Rough figures, taken from calculations and perturbed at random

approximate HSE06 hybrid DFT gives Ru_i migration in aluminum arsenide (+2 charge state) (remark: At the highest saddle the closed shell isn't the lowest electronic state; If the spin changes on the way, to 2 unpaired electrons, the barrier in r2SCAN in the smaller cell could be as low as 2.23 eV; If the spin changes on the way, to 4 unpaired electrons, the barrier in r2SCAN could be as low as 2.14 eV; If the spin changes on the way, to 4 unpaired electrons, the barrier in HSE06 could be as low as 2.14 eV) a 3D migration barrier of 1.82 eV. approximate HSE06 hybrid DFT predicts that diffusion of the C_O-V_O complex in polar orthorhombic hafnia (neutral) has a migration energy barrier along the [0 0 1] direction of 1.8 eV.